## thallium barium niobium oxide (TlBa2NbO6) (R-3m, rhombohedral)
ML-HSE06 results
estimated band gap: 3.59 eV

## C8H2Cu2Se6 (R-3, rhombohedral)
ML-HSE06 results
estimated band gap: 1.68 eV

## yttrium indium oxide (YIn2O3) (Imm2, orthorhombic)
ML-HSE06 results
estimated band gap: 0.05 eV

## zirconium molybdenum oxide (ZrMo6O20) (P31m, trigonal)
ML-HSE06 results
estimated band gap: 3.65 eV

## Au5Al (P3m1)
ML-HSE06 results
estimated band gap: 0.00 eV

## calcium strontium uranium oxide (Ca2SrUO6) (P21/c, monoclinic)
ML-HSE06 results
estimated band gap: 4.14 eV

## Hg2GeO4 (I4/mmm)
ML-QSGW results
estimated band gap: 2.25 eV

## calcium cobalt silicide (CaCo2Si3) (Fm-3m, cubic)
ML-HSE06 results
estimated band gap: 0.00 eV

## sodium cerium oxide (Na5Ce3O8) (R-3m, rhombohedral)
ML-HSE06 results
estimated band gap: 0.00 eV

## bismuth indium sulfide (BiInS3) (P21/m, monoclinic)
ML-HSE06 results
estimated band gap: 1.88 eV

## C16H14S4 (P21/c, monoclinic)
ML-HSE06 results
estimated band gap: 2.88 eV

## potassium gadolinium scandium oxide (K2GdScO4) (P-31m, trigonal)
ML-HSE06 results
estimated band gap: 5.28 eV